Rough figures, taken from calculations and perturbed at random

approximate HSE06 run on HfZrO4, +3 state of the interstitial Fe atom, ordered ferroelectric, unpaired electrons: 1 (remark: If the spin changes on the way, to 3 unpaired electrons, the barrier in r2SCAN in the smaller cell could be as low as 2.37 eV; If the spin changes on the way, to 5 unpaired electrons, the barrier in r2SCAN could be as low as 2.23 eV; If the spin changes on the way, to 5 unpaired electrons, the barrier in HSE06 could be as low as 2.06 eV) finished: activation energy for migration (along [1 0 0]) = 3.25 eV